ML estimates for known or invented materials:

Task: estimate the ML-r2SCAN and HSE06 result for Co1 S14 Si2 Y6 [R3].
Answer: max. polar LO freq. 573 1/cm